compound  symmetry  case  theory  remark  result
MgLaCa  P4/nmm, #129  -  ML-DFT (r2SCAN)  -  bulk modulus 25 GPa
Pd2Ag6Sr  P4/mmm, #123  -  ML-DFT (r2SCAN)  -  unscreened plasma frequency 5.4 eV
Co2PSn  Fm-3m, #225  -  ML-r2SCAN+rVV10  -  estimated bandgap 0.0 eV
HfSiS–ML MoTe2 interface  -  -  ML-r2SCAN+rVV10  -  work of adhesion W_adh for rigid separation 0.3 J/m²
Ru3Ag3Sc5Y5  I4/mcm, #140  (332) surface  ML-DFT (r2SCAN)  -  surface energy 1.2 J/m²
LaCsTe2  R-3m, #166  -  ML-DFT (r2SCAN)  -  r2SCAN electronic dielectric constant 5.5
Rb6Si2SnP6  P21/m  -  ML-hybrid DFT (HSE06)  -  ΔHf -0.5 eV atom⁻¹
BaRu in contact with a-SiO2  -  -  ML-DFT (r2SCAN)  a learned potential made the glass; this method failed a lab check  Φm,eff 2.8 eV